ML estimates for real and hypothetical materials (not simulated directly):

formula  space group  system  theory  remark  result
Ca3Mg3Zn3Ag2Ir  P1  -  ML-r2SCAN  -  estimated band gap 0.00 eV
tetragonal Cs1 H7 Li2 Mg2  I4/mmm  -  ML-r2SCAN+rVV10  -  shear modulus 24.7 GPa
amorphous Lu2O3 on monolayer WS2  -  -  ML-r2SCAN with hybrid band edges  a learned potential made the glass; this method failed a lab check  electron barrier 2.80 eV
WSi₂(101)/Ca₂V₂O₇(001) Schottky contact  -  -  ML-r2SCAN+rVV10 with HSE06 band edges  this method failed a lab check  electron barrier 0.61 eV
PaBi  R-3m  -  ML-PBEsol  -  phonon-limited resistivity at 300 K 38.5 μΩ cm
monoclinic Rb1 S3 Sb1  P2₁  temperature: 300 K  ML-r2SCAN  -  isotopically pure lattice thermal conductivity 0.53 W/(m K)
tetragonal Au1 Ba4 K1 S4  I4/mmm  temperature: 300 K  ML-r2SCAN  -  isotopically pure lattice thermal conductivity 2.60 W/(m K)
trigonal Au4 Ga2 Mg5 Pt4 Sb2  P3̄  -  ML-r2SCAN  -  bulk modulus 109 GPa